Surrogate-model predictions for materials that may not exist (not first-principles results).

When Si0.52Sr0.29Mg0.19O0.89N0.42 glass is calculated with ML-r2SCAN (remark: a learned potential made the glass), the formation energy E_f is -2.44 eV/atom.

We ran ML-r2SCAN on TaNiCoGa (F-43m, No. 216) (remark: without LO-TO splitting) and found that its highest phonon wavenumber at q = 0 (without LO–TO splitting) is 237 cm^-1.

When a single Ba ↔ Sn site swap in Ba2SnO4 (Fd-3m, No. 227) (charge: 0) is calculated with ML-r2SCAN, the energy required to interchange two atoms on nearby lattice sites is 3.53 eV.

When the AuPb2/CdTe(110) interface is calculated with ML-r2SCAN, the interfacial energy γ is 0.36 J m-2.

When SrO–SiO2–Sc2O3 glass (57.3 mol% SrO, 30.3 mol% SiO2, 12.4 mol% Sc2O3) is calculated with an ML model of a learned potential, the density is 3.87 g/cc.

When a single Na ↔ Ta site swap in Na3TaS4 (Fdd2, No. 43) (charge: 0) is calculated with ML-r2SCAN+rVV10, the energy required to interchange two atoms on nearby lattice sites is 2.86 eV.

We ran ML-r2SCAN on amorphous Zr74P26 (remark: a learned potential made the glass) and found that its ΔEf is -0.74 eV/atom.

We ran ML-HSE06 on C44H30O4 (P-1) and found that its predicted band-gap energy is 2.31 eV.

We ran an ML model of the study of adsorption in HSE06 (starting from r2SCAN's structures) on the (100) face of HfP5Pd13 (C2/m, No. 12) and found that its HSE06 ΔE_ads(O) is 0.02 eV.

When HgAlPTe (R3m) is calculated with ML-r2SCAN+rVV10, the average lattice thermal conductivity κL at 300 K without isotope scattering (Boltzmann transport equation, r2SCAN) is 2.57 W m⁻¹ K⁻¹.

When the (111) face of La6Al2Pd (Fm-3m, No. 225) is calculated with ML-r2SCAN, the E_surf is 0.80 J m-2.

We ran ML-r2SCAN+rVV10 on the (013) surface of PtSbI (Pmmn) and found that its WF is 5.10 eV.